Machine-learning estimates, not calculations

The interstitial H atom, q = -1 in ZnTe [F-43m] (zinc-blende) was studied in estimated r2SCAN, where its migration enthalpy equals 0.81 eV.